Machine-learning estimates, not calculations

## 3C-SiC (space group F-43m), first-neighbour pair formed by a single O interstitial and the S-on-Si substitution
ML-HSE06 results
remark: shallow levels aren't counted
transition level above valence band (+1/0): 1.76 eV